Surrogate-model predictions

Sr(001)/PtSi(210) | surrogate r²SCAN+rVV10 (remark: this method has passed no lab check, and failed one on pairs that react) | work of separation: 2.18 J/m²
LuRh2(100) (Fd-3m) grown on MgS(100) (Fm-3m) | surrogate r²SCAN+rVV10 (remark: this method failed a lab check: work of separation) | work of separation: 1.5 J/m²
YbPd(110) (Pm-3m) grown on CdF2(111) (Fm-3m) | surrogate r²SCAN+rVV10 (remark: this method failed a lab check: work of separation) | work of separation: 1.9 J/m²
RuP2(010) (Pnnm) grown on Ba2TiSi2O8(100) (P4bm) | surrogate r²SCAN+rVV10 | work of separation: 1.01 J/m²
W(110) (Im-3m) grown on NdPt2(110) (Fd-3m) | surrogate r²SCAN+rVV10 | work of separation: 4.17 J/m²
Fm-3m NbC(100) on P63/mmc GaS(0001) | surrogate r²SCAN+rVV10 (remark: this method failed a lab check: work of separation) | work of separation: 0.61 J/m²
InGaZnO4(11-20) (R3m) grown on BaMg2P2(0001) (P-3m1) | surrogate r²SCAN+rVV10 | work of separation: 1.91 J/m²
RuO2(110) (P42/mnm) grown on LiPd(0001) (P-6m2) | surrogate r²SCAN+rVV10 | work of separation: 3.47 J/m²
Ni3Si(111) (Pm-3m) grown on Fe2O3(0001) (R-3c) | surrogate r²SCAN+rVV10 (remark: this method failed a lab check: work of separation) | work of separation: 1.92 J/m²
F-43m NbRuSb(100) on F-43m ScPtSb(100) | surrogate r²SCAN+rVV10 | work of separation: 3.67 J/m²
Pd2Si(0001) (P-62m) grown on LaRh(001) (Cmcm) | surrogate r²SCAN+rVV10 | work of separation: 2.84 J/m²
Fm-3m RbF(100) on F-43m VFeSb(110) | surrogate r²SCAN+rVV10 | work of separation: 0.55 J/m²
Nb2Se(100) (C2/m) grown on Ca3AsN(100) (Pnma) | surrogate r²SCAN+rVV10 (remark: this method failed a lab check: work of separation) | work of separation: 1.13 J/m²
Cmcm HfGe2(010) on I4/mmm La2BiO2(103) | surrogate r²SCAN+rVV10 | work of separation: 1.48 J/m²
La(111) on ZrO2(001) (baddeleyite structure) | surrogate r²SCAN+rVV10 (remark: this method failed a lab check: a work of adhesion's change between two substrates) | work of separation: 1.87 J/m²
Pt2Si(112) (I4/mmm) grown on CoGa(110) (Pm-3m) | surrogate r²SCAN+rVV10 | work of separation: 3.42 J/m²
I4/mmm MoSi2(001) on Pbcn W2C(010) | surrogate r²SCAN+rVV10 | work of separation: 4.49 J/m²
NbIr3(100) (Pm-3m) grown on Fe3Al(100) (Fm-3m) | surrogate r²SCAN+rVV10 | work of separation: 6.18 J/m²
Sc(0001)/Li2O(111) | surrogate r²SCAN+rVV10 (remark: this method failed a lab check: a work of adhesion's change between two substrates) | work of separation: 0.82 J/m²
RhSi(110) (P213) grown on Ca3BiN(110) (Pm-3m) | surrogate r²SCAN+rVV10 (remark: this method failed a lab check: work of separation) | work of separation: 2.05 J/m²
ScPt(110) (Pm-3m) grown on Nb3B2(100) (P4/mbm) | surrogate r²SCAN+rVV10 | work of separation: 3.4 J/m²
VN(100) (Fm-3m) grown on Co2MnSi(111) (Fm-3m) | surrogate r²SCAN+rVV10 | work of separation: 3.15 J/m²
Tl(0001)/Li-terminated LiAlO2(101) | surrogate r²SCAN+rVV10 (remark: this method failed a lab check: a work of adhesion's change between two substrates) | work of separation: 0.37 J/m²
Ni(100) (Fm-3m) grown on TiO2(100) (P42/mnm) | surrogate r²SCAN+rVV10 (remark: this method failed a lab check: work of separation) | work of separation: 1.4 J/m²
BaSe3(001) (P-421m) grown on BaS(100) (Fm-3m) | surrogate r²SCAN+rVV10 | work of separation: 0.37 J/m²
P6/mmm ThIr5(0001) on P63/mmc Ru(10-11) | surrogate r²SCAN+rVV10 | work of separation: 5.77 J/m²
Cmce Ga(001) on Fm-3m Co(100) | surrogate r²SCAN+rVV10 | work of separation: 3.42 J/m²
Co2FeAl(111) (Fm-3m) grown on Pt(100) (Fm-3m) | surrogate r²SCAN+rVV10 | work of separation: 4.89 J/m²
CoAl(110)/ZnWO4(010) | surrogate r²SCAN+rVV10 (remark: this method failed a lab check: a work of adhesion's change between two substrates) | work of separation: 1.25 J/m²
PdGa(100) (P213) grown on Zr3Si(100) (P42/n) | surrogate r²SCAN+rVV10 | work of separation: 3.1 J/m²
CoPt(001) (P4/mmm) grown on CaWO4(001) (I41/a) | surrogate r²SCAN+rVV10 (remark: this method failed a lab check: work of separation) | work of separation: 1.42 J/m²
TiB2(10-11) (P6/mmm) grown on YbPd(110) (Pm-3m) | surrogate r²SCAN+rVV10 | work of separation: 2.62 J/m²